Within ML-r2SCAN with HSE06 band edges, TaB2 on top of diamond(110) (remark: this method failed a lab check) is found to have a ΦBn of 4.4 eV.

Within ML-r2SCAN, the Au3SiB(210) surface [P4/mbm, no. 127] is found to have a specific surface energy of 0.6 J/m².

P on V's site in V2Te2O9 [P21/c] was studied in ML-r2SCAN with HSE06 band edges (remark: further charges may be stable), where its E(+1/0) - E_VBM equals 0.9 eV.

Within ML-HSEsol, In2Sr5As6 [Pbam, no. 55] is found to have a high-frequency relative permittivity of 9.

NbCr2 on top of F-terminated diamond(111) was studied in ML-r2SCAN with HSE06 band edges (remark: this method failed a lab check), where its ΦBn equals 0.7 eV.

Au3Cu2NbZr3Ca [P4/mmm, no. 123] was studied in ML-r2SCAN, where its predicted Eg equals 0.0 eV.

Within ML-r2SCAN+D3, a-As55S38Se7 (remark: a learned potential made the glass) is found to have a ΔEf of 0.0 eV per atom.

Within ML-HSE06 on a learned potential's paths, diffusion of interstitial Zn in zinc metaphosphate (ZnP2O6) [C2/m, no. 12] (ion charge: 2, path: the easiest) is found to have an Em of 0.9 eV.

Within ML-r2SCAN with HSE06 band edges, TiCr2 on top of Ge(110) (remark: this method failed a lab check) is found to have a ΦBn of 0.5 eV.

A dilute Sn solute in Hf [P63/mmc] was studied in ML-r2SCAN, where its solution enthalpy referenced to the pure solute element equals -0.8 eV.

Substitutional F on the O site (FO) in Ga2PbO4 [P213, no. 198] (in the growth that favours it most) was studied in ML-r2SCAN with HSE06 band edges (remark: further charges may be stable), where its defect formation energy E^f for a mid-gap Fermi level equals 0.2 eV.

LaYB6F24 [R-3, no. 148] was studied in ML-r2SCAN, where its high-frequency relative permittivity equals 1.9.

A dilute Al solute in In [I4/mmm] was studied in ML-r2SCAN, where its solution enthalpy referenced to the pure solute element equals 0.6 eV.

Within ML-r2SCAN, the CoPTe(010) surface [Pca21, no. 29] is found to have a specific surface energy of 0.7 J/m².

BaZr20Nb6N27 [C2/m] was studied in ML-r2SCAN, where its predicted Eg equals 0.0 eV.

CuGa2Ge [C2, no. 5] was studied in ML-r2SCAN, where its orientation-averaged linear expansion coefficient α(300 K) equals 18 ppm/K.

Within ML-r2SCAN+rVV10, amorphous Hf37Ni32Si19La12 oxide (remark: a learned potential made the glass) is found to have a modulus of elasticity of 108 GPa.

A Mg vacancy (VMg) in Al4MgSiAs6 [I-42d, no. 122] was studied in ML-HSE06 (remark: further charges may be stable), where its E(0/-1) - E_VBM equals 0.5 eV.

Within ML-r2SCAN, the InCdScTe2Se(210) surface [P4/nmm, no. 129] is found to have an E_vac − E_VBM of 4.7 eV.

Within ML-r2SCAN, the Ti3S(10-10) surface [R-3c, no. 167] is found to have a work function of 3.5 eV.

Within ML-r2SCAN, ordered BeZn0.125Hg0.875Se2 [P1, no. 1] (at 300 K) is found to have a phonon thermal conductivity of the isotopically pure crystal of 1.0 W/mK.

The (0001) surface of Mn3Fe4Co6Pd2Ru3 [P63/mmc] was studied in ML-r2SCAN, where its work function equals 4.6 eV.

Within ML-r2SCAN, TlMg2SbO6 [R3, no. 146] is found to have a bulk modulus of 152 GPa.

Within ML-r2SCAN+rVV10, the TaAgCs2Te4(001) surface [Fddd, no. 70] is found to have an E_vac − E_VBM of 4.4 eV.

A P interstitial defect (P_i) in BAsO3 [P-3, no. 147] (in the growth that favours it most) was studied in ML-r2SCAN with HSE06 band edges (remark: further charges may be stable), where its defect formation energy E^f for a mid-gap Fermi level equals 6.2 eV.

R-3m Sb(0001) on P63/mmc Re(0001) was studied in ML-r2SCAN+rVV10 (remark: this method failed a lab check), where its separation work equals 1.8 J/m².

Within ML-r2SCAN with hybrid band edges, the a-TmScO3/SiGe interface (remark: a learned potential made the glass; this method failed a lab check; 4f levels left out) is found to have an electron barrier height of 2.2 eV.

Within ML-r2SCAN, ordered V3Co3As3.5P1.5 [R-3m, no. 166] is found to have a modulus of elasticity in shear of 93 GPa.

ordered CdSb0.5As0.5 [P21/c, no. 14] (temperature: 300) was studied in ML-r2SCAN+rVV10, where its Tr(κL)/3 of the isotopically pure material at 300 K (BTE, r2SCAN functional) equals 0.8 W/mK.

Within ML-r2SCAN+U, HgHfO3 [Pna21] is found to have an enthalpy of formation of -2.4 eV per atom.

A neutral Al vacancy (VAl) in Al7Os4Ge [P4mm, no. 99] (Al-rich) was studied in ML-r2SCAN, where its formation energy equals 2.5 eV.

Ni on Li's site in LiNb3O8 [Cmcm] (in the growth that favours it most) was studied in ML-r2SCAN with HSE06 band edges (remark: further charges may be stable), where its defect formation energy E^f for a mid-gap Fermi level equals -0.5 eV.